{"compound": "Os(0001) coating on anti-anatase-type Mo₂N(001)", "method": "ML-r²SCAN+rVV10", "remark": "this method failed a lab check", "interfacial cleavage energy [J m⁻²]": 4.33}
{"compound": "Au(001) coating on molybdenum disilicide-type WSi₂(101)", "method": "ML-r²SCAN+rVV10", "remark": "this method failed a lab check", "interfacial cleavage energy [J m⁻²]": 2.84}
{"compound": "Sr(111) coating on wolframite-type ZnWO₄(010)", "method": "ML-r²SCAN+rVV10", "remark": "this method failed a lab check", "interfacial cleavage energy [J m⁻²]": 1.63}
{"compound": "Al₃Sc(111) coating on ThH2-type Pt₂Si(112)", "method": "ML-r²SCAN+rVV10", "remark": "this method failed a lab check", "interfacial cleavage energy [J m⁻²]": 3.12}